Machine-learning estimates, not calculations

Within ML-estimated r2SCAN+rVV10, TaN(101̄0) [P6̄m2]/ErSb(100) is found to have an interfacial work of separation of 1.13 J/m^2.

Within ML-estimated r2SCAN+rVV10, Immm V3B4(001) on I4/mmm In(110) is found to have an interfacial work of separation of 3.15 J/m^2.

Within ML-estimated r2SCAN+rVV10, Co₂FeGa(100)/PtGe₂(110) is found to have an interfacial work of separation of 3.11 J/m^2.

GdScO₃(110)/La₄Ti₃O₁₂(0001) was studied in ML-estimated r2SCAN+rVV10, where its interfacial work of separation equals 1.91 J/m^2.

Within ML-estimated r2SCAN+rVV10, Pd(110)/Xe(111) (remark: this method failed a lab check: work of separation) is found to have an interfacial work of separation of 0.34 J/m^2.

Within ML-estimated r2SCAN+rVV10, I4/mcm Fe2B(001) on Fdd2 Y3Ge5(011) is found to have an interfacial work of separation of 3.05 J/m^2.

Within ML-estimated r2SCAN+rVV10, I4/mcm Ni2B(110) on P-6m2 LiPd(10-10) is found to have an interfacial work of separation of 3.27 J/m^2.

PdCu₃(110)/YF₃(010) was studied in ML-estimated r2SCAN+rVV10 (remark: this method failed a lab check: work of separation), where its interfacial work of separation equals 0.51 J/m^2.